These calculated values have been blurred a little, so none is exact.

The approximate r2SCAN+rVV10 with HSE06 band edges prediction for the conduction band offset of the top layer with respect to the bottom layer of a LaOBr/AlOCl heterobilayer is -0.63 eV.
What does approximate r2SCAN+rVV10 with HSE06 band edges give for the conduction band offset of the top layer with respect to the bottom layer of a MoS₂/ZrS₃ heterobilayer? -0.3 eV.
For a BiI₃/In2Se3-tet heterobilayer, the approximate r2SCAN+rVV10 with HSE06 band edges conduction band offset of the top layer with respect to the bottom layer is about -0.82 eV.
The short answer is that the approximate r2SCAN+rVV10 with HSE06 band edges conduction band offset of the top layer with respect to the bottom layer for a BiTeCl/phosphorene heterobilayer (remark: unreliable, as it has next to no gap) is about -1.68 eV.
Here the conduction band offset of the top layer with respect to the bottom layer for In2Se3-oct on HfSeS is given by approximate r2SCAN+rVV10 with HSE06 band edges as about -0.63 eV.
